ML estimates for known or invented materials:

GdRh<sub>2</sub>B<sub>2</sub>C (101) (I4/mmm, #139)
functional: ML-r2SCAN meta-GGA
surface energy: 2.05 J/m²

amorphous gallium-silicon-arsenic-tellurium-selenium (10 at.% Ga, 18 at.% Si, 15 at.% As, 47 at.% Te and 10 at.% Se)
functional: an ML model of a learned potential
density: 4.56 g/cm³